Within ML-HSE06 + SOC, the junction between In0.8125Al0.125Ga0.0625As and Al0.625Ga0.375As0.1875Sb0.8125, coherently strained to (001)-oriented InP (remark: this method failed a lab check) is found to have a hole barrier from the first layer into the second of -0.45 eV.
AlAs/Al0.6875In0.3125As0.5625P0.4375 on In0.125Al0.875As(001) was studied in ML-HSE06 + SOC (remark: this method failed a lab check), where its hole barrier from the first layer into the second equals 0.00 eV.
Within ML-HSE06 + SOC, the junction between Hg0.6875Zn0.3125S0.375Te0.625 and Al0.875Ga0.125Sb, coherently strained to (001)-oriented Zn0.125Cd0.875Se (remark: this method failed a lab check) is found to have a hole barrier from the first layer into the second of -0.26 eV.
Within ML-HSE06 + SOC, the junction between In0.125Al0.375Ga0.5N and In0.25Al0.625Ga0.125N, coherently strained to (0001)-oriented ZnO (remark: this method failed a lab check) is found to have a hole barrier from the first layer into the second of 0.02 eV.
Within ML-HSE06 + SOC, the junction between In0.3125Al0.6875N and In0.0625Al0.9375N, coherently strained to (10−10)-oriented Al0.75Ga0.25N (remark: this method failed a lab check) is found to have a hole barrier from the first layer into the second of 0.67 eV.
Within ML-HSE06 + SOC, Si0.75Ge0.1875Sn0.0625/Si0.3125Ge0.625Sn0.0625 on GaAs(001) (remark: this method failed a lab check) is found to have a hole barrier from the first layer into the second of -0.28 eV.
the junction between In0.1875Al0.75Ga0.0625As and Al0.0625Ga0.9375As, coherently strained to (001)-oriented GaAs was studied in ML-HSE06 + SOC (remark: this method failed a lab check), where its hole barrier from the first layer into the second equals -0.32 eV.
Within ML-HSE06 + SOC, the junction between gallium antimonide and In0.5625Al0.4375As0.375Sb0.625, coherently strained to (001)-oriented AlSb (remark: this method failed a lab check) is found to have a hole barrier from the first layer into the second of 0.37 eV.
Within ML-HSE06 + SOC, the junction between In0.5Ga0.5As0.9375Sb0.0625 and In0.0625Al0.9375As0.0625Sb0.9375, coherently strained to (001)-oriented AlSb (remark: this method failed a lab check) is found to have a hole barrier from the first layer into the second of 0.11 eV.
the junction between GaAs0.1875Sb0.8125 and AlAs0.125Sb0.875, coherently strained to (001)-oriented InP was studied in ML-HSE06 + SOC (remark: this method failed a lab check), where its hole barrier from the first layer into the second equals 0.40 eV.
Within ML-HSE06 + SOC, the junction between Al0.875Ga0.125P0.6875Sb0.3125 and GaAs0.4375P0.5625, coherently strained to (001)-oriented GaP (remark: this method failed a lab check) is found to have a hole barrier from the first layer into the second of 0.28 eV.
the junction between aluminum phosphide and In0.5Al0.5As0.625P0.375, coherently strained to (001)-oriented GaP was studied in ML-HSE06 + SOC (remark: this method failed a lab check), where its hole barrier from the first layer into the second equals -0.96 eV.
Within ML-HSE06 + SOC, the junction between germanium and Hg0.375Zn0.625S, coherently strained to (001)-oriented GaAs (remark: this method failed a lab check) is found to have a hole barrier from the first layer into the second of 1.51 eV.
the junction between Al0.5Ga0.5As0.9375Sb0.0625 and ZnS0.125Se0.875, coherently strained to (110)-oriented GaAs was studied in ML-HSE06 + SOC (remark: this method failed a lab check), where its hole barrier from the first layer into the second equals 0.94 eV.
the junction between Zn0.9375Mg0.0625S0.9375Te0.0625 and Al0.5Ga0.5P, coherently strained to (001)-oriented GaAs was studied in ML-HSE06 + SOC (remark: this method failed a lab check), where its hole barrier from the first layer into the second equals -0.52 eV.
In0.1875Al0.3125Ga0.5As/Al0.3125Ga0.6875As on In0.875Ga0.125As(001) was studied in ML-HSE06 + SOC (remark: this method failed a lab check), where its hole barrier from the first layer into the second equals -0.06 eV.
Within ML-HSE06 + SOC, the junction between Al0.5625Ga0.4375As0.6875P0.3125 and Al0.1875Ga0.8125As0.8125Sb0.1875, coherently strained to (001)-oriented AlAs0.5625Sb0.4375 (remark: this method failed a lab check) is found to have a hole barrier from the first layer into the second of -0.39 eV.
the junction between In0.5Ga0.5P and Al0.5Ga0.5As, coherently strained to (001)-oriented GaAs was studied in ML-HSE06 + SOC (remark: this method failed a lab check), where its hole barrier from the first layer into the second equals -0.19 eV.
the junction between In0.4375Ga0.5625As and InAs0.125P0.875, coherently strained to (001)-oriented InAs was studied in ML-HSE06 + SOC (remark: this method failed a lab check), where its hole barrier from the first layer into the second equals 0.38 eV.
Within ML-HSE06 + SOC, the junction between indium arsenide and In0.875Ga0.125P, coherently strained to (001)-oriented AlAs0.375Sb0.625 (remark: this method failed a lab check) is found to have a hole barrier from the first layer into the second of 0.37 eV.
the junction between In0.8125Ga0.1875P and In0.3125Al0.6875As0.5625Sb0.4375, coherently strained to (001)-oriented GaAs was studied in ML-HSE06 + SOC (remark: this method failed a lab check), where its hole barrier from the first layer into the second equals -0.80 eV.
the junction between In0.0625Al0.9375As0.9375P0.0625 and In0.25Ga0.75As0.375P0.625, coherently strained to (110)-oriented InP was studied in ML-HSE06 + SOC (remark: this method failed a lab check), where its hole barrier from the first layer into the second equals -0.30 eV.
Within ML-HSE06 + SOC, the junction between Zn0.25Cd0.75Se and Al0.6875Ga0.3125As0.5Sb0.5, coherently strained to (001)-oriented AlSb (remark: this method failed a lab check) is found to have a hole barrier from the first layer into the second of -0.97 eV.
the junction between In0.5Ga0.5Sb and In0.625Al0.1875Ga0.1875As0.1875P0.8125, coherently strained to (001)-oriented In0.25Al0.75Sb was studied in ML-HSE06 + SOC (remark: this method failed a lab check), where its hole barrier from the first layer into the second equals 0.62 eV.